Estimates, from a fitted model

Columns: ML-estimated Debye characteristic temperature [kelvin]; ML-estimated mean atomic volume [Å³]
Hf1 La3 P5 | 310 22.4
Rh3 S2 Y2 | 310 17.94
Nb5S4 | 380 16.95
Mn2 O1 Zr4 | 310 17.01
Ge4 Lu3 Sn4 | 240 21.9
CePdSi | 240 20.9
Ti3CoH3 (space group Pm-3n) | 570 9.71
Sb7 W3 | 270 22.0
V2Pd3Se8 (space group P-3m1) | 160 23.2
As2 Ba1 Mn2 O2 Sr2 | 250 21.1
La6 Pb9 Sc15 Sn14 | 230 25.6
Ni1 Sm1 Sn2 | 260 21.8
Co1.9Ni0.1FeGe | 420 11.81
NbTa2Se4 | 240 20.7
H14 Mg3 N2 O16 Se3 | 390 9.89
Co1 Ge2 Ni2 | 370 12.55
C1 Mo6 Rh6 | 440 13.76
InAs0.71P0.29 | 260 27.1
Bi2 Fe1 | 160 23.6
F5 Ga2 In1 | 210 16.40
Cu1 S3 Si1 | 290 20.1
In1 Mg1 Pd2 | 240 16.42
Ba1 Ga4 Ir1 | 250 20.6
Cu1 Sb2 (space group No. 58) | 240 23.1